Predictions of a model fitted to DFT for materials that may not exist (not first-principles results)

## Na2Mg2TeH6 (Fdd2)
ML-DFT-HSE06 results
clamped-ion dielectric permittivity ε(∞): 3.6

## AuMgSb (F-43m), Mg and Au on each other's sites, charge: 0
ML-DFT-r2SCAN results
ΔE for site exchange of a nearby atom pair: 2.0 eV

## C₂F₁₀O₅Sr₄ (Pmma)
ML-DFT-r2SCAN results
average lattice thermal conductivity κL at 300 K without isotope scattering (Boltzmann transport equation, r2SCAN): 1.2 W/m·K

## a-SiO₂/a-HfO₂ heterostructure with a ternary oxide interlayer of 75 cation% W and 25 cation% Y
ML-DFT-r2SCAN results
remark: a learned potential made the glass; this method failed a lab check; the HfO2 is largely crystalline
Vth shift: -0.22 V